Estimates for ideal, clean interfaces

## ThOS(001) deposited on InSb(110)
ML-estimated r2SCAN+rVV10 results
work of separation per unit area: 0.25 J/m²

## RbSmS$_2$(10-14) deposited on KTbS$_2$(10-14)
ML-estimated r2SCAN+rVV10 results
work of separation per unit area: 0.95 J/m²

## Cmcm CrB(021) on Pm-3m NdCd(111)
ML-estimated r2SCAN+rVV10 results
work of separation per unit area: 3.47 J/m²

## Rb$_2$Se$_3$(110) deposited on BaS$_3$(101)
ML-estimated r2SCAN+rVV10 results
work of separation per unit area: 0.56 J/m²

## Fm-3m LaS(100) on Fm-3m VH2(110)
ML-estimated r2SCAN+rVV10 results
work of separation per unit area: 1.43 J/m²

## Nb$_6$C$_5$(11-1) deposited on Tl(0001)
ML-estimated r2SCAN+rVV10 results
work of separation per unit area: 1.87 J/m²

## IrO$_2$(100) deposited on TiGe$_2$(010)
ML-estimated r2SCAN+rVV10 results
work of separation per unit area: 3.78 J/m²

## Ta$_2$Te$_3$(20-1) deposited on Mo$_2$C(010)
ML-estimated r2SCAN+rVV10 results
work of separation per unit area: 1.67 J/m²